Estimates, from a fitted model

Columns: ML-estimated static dielectric constant; ML-estimated average volume per atom [Å³]; ML-estimated Debye temperature [K]; ML-estimated thermal conductivity [W/(m K)]
Er2Sn1.85Ge0.15O7 = 18.4 12.38 490 2.22
GdLaO3 = 28.3 15.52 380 2.12
Bi2Cu(TeO3)4 = 18.9 15.22 260 1.37
Zr3SnO8 = 22.2 11.54 530 5.1
In0.78Ga0.22P = 12.2 24.1 330 15.6
KAlMo2O8 = 6.6 15.67 340 2.85
Pb3FeNb2O9 = 72 13.40 320 1.30
BaTaI5O16 = 12.7 16.13 220 0.99
Mg0.83Be0.17O = 9.9 8.98 920 15.1
CdHg2WO6 = 16.8 14.13 220 1.50
Ta2ZnAg2O7 = 29.7 12.52 310 1.26
YAgO2 (R-3m) = 9.9 16.33 300 6.8
Cd0.96Mg0.04Se = 9.5 27.9 180 4.41
LiAlCo2O4 = 11.6 9.61 590 5.1
Y0.1Ca0.9F2.3 = 8.3 13.09 470 3.94
lithium chlorate = 5.7 12.67 350 1.71
NbLaSnO6 = 22.6 13.69 410 3.16
ScF0.6Cl2.4 (Pm-3m) = 7.9 25.6 280 3.11
Al0.3Sc0.7N = 33.3 10.66 830 9.0
Ir0.4Cr0.6O2 (P42/mnm) = 19.2 9.95 570 14.6
NbH4ZnBP2Se8 = 8.9 20.8 200 1.34
ScN3O9 = 5.4 13.97 280 2.36
Eu0.9Ba0.1Se = 12.1 30.0 220 1.84
SrSn(GeO3)3 = 8.7 14.20 420 2.59